ML-r2SCAN gives Na3U2Mn4Au3Se12 in C2/m (at 300 K) a lattice thermal conductivity κl in the absence of isotopic disorder of 0.65 W/mK.
ML-r2SCAN+U gives tetragonal ordered Hg0.25Cd0.75O in I-42m a modulus of rigidity of 14.0 GPa.
ML-r2SCAN predicts that the neutral point defect V_As in monoclinic LiAlSi2As4 in Pc (As-rich regime) has a ΔEf of 2.93 eV.
ML-r2SCAN+rVV10 gives a LaPt2 (111)/Zn2SnO4 (100) [spinel (110)] stack, lattice match 2 (remark: this method failed a lab check) a work per unit area to separate the interface into two free surfaces of 3.36 J/m^2.
ML-r2SCAN predicts that monoclinic Sr4Mn6Ag3Au4 in P2/m has a bulk elastic modulus of 58 GPa.
ML-r2SCAN predicts that BaSr2Ge3F18 in C2/c has a conduction-band effective mass of 0.68 m_0.
ML-RPBE gives the (211) surface of La2Pd5Zn in I4mm a ΔE_N (RPBE) of 0.26 eV.
ML-r2SCAN gives orthorhombic Cd2BeO3 in Pmc2_1 an E_f of -1.73 eV per atom.
ML-r2SCAN+rVV10 gives a Nb2GaC (0001)/LuIr2 (111) stack (remark: this method failed a lab check) a work per unit area to separate the interface into two free surfaces of 5.49 J/m^2.
ML-r2SCAN gives orthorhombic Co2Pt(013) in Pnma a work function of 5.00 eV.
ML-r2SCAN predicts that hexagonal Li2Al2ZnAgRh2 in P6_3/mmc has a Drude plasma frequency calculated with r2SCAN of 5.80 eV.
ML-r2SCAN predicts that cubic NbCrMn4(221) in F-43m has a work function of 4.00 eV.
ML-RPBE gives the (001) surface of Cr12Mo2Au3S28 in Pmmm a COOH adsorption energy using the revised PBE functional of Hammer, Hansen and Nørskov of -0.28 eV.
ML-r2SCAN gives the neutral point defect V_O in monoclinic KSrY(BO3)2 in P2_1/m (O-rich regime) a ΔEf of 6.45 eV.
ML-r2SCAN predicts that the Ni3Bi–Al2O3 interface, with 2 interfacial O atoms per nm² (remark: a learned potential made the glass; this method failed a lab check) has an effective work function of the metal on the dielectric of 4.58 eV.
ML-r2SCAN+rVV10 gives amorphous (PbO)0.581(HfO2)0.302(Y2O3)0.117 (remark: a learned potential made the glass) a Young modulus of 57 GPa.
ML-r2SCAN+rVV10 predicts that amorphous Sn33Ga9Te27Se31 (remark: a learned potential made the glass) has a Young modulus of 24.8 GPa.
ML-r2SCAN gives tetragonal SmCaPt6(111) in P4/mmm a DFT-r2SCAN OH adsorption energy of -0.69 eV.
ML-r2SCAN predicts that ScPd3 on an AlGaAs2 (001) substrate has an interfacial energy per unit area (γ_int) of 0.45 J/m^2.
ML-r2SCAN gives the (102) surface of HgGa2SiAs4 in I-42m an IP of 5.21 eV.
ML-r2SCAN gives orthorhombic Zr5Ge2Bi2 in Pmmm an unscreened plasma frequency of 2.23 eV.
ML-r2SCAN with HSE06 band edges predicts that the point defect N_O in triclinic KNa2P3O9 in P-1 (remark: further charges may be stable) has a (0/1+) donor level above the valence band of 0.33 eV.
ML-r2SCAN predicts that the AgTc–Al2O3 interface (remark: a learned potential made the glass) has a rigid work of separation of 0.60 J/m^2.
ML-r2SCAN gives orthorhombic RbAg7Sb8S8O8 in Pcca a conduction-band effective mass of 0.64 m_0.